Values estimated by a neural network for possibly hypothetical materials (not first-principles results)

Calculations on monoclinic Cu6AuS4 (copper gold sulfide) [Cm, no. 8] with ML-DFT-r2SCAN yield a spin-orbit-corrected formation energy per atom of -0.16 eV/atom.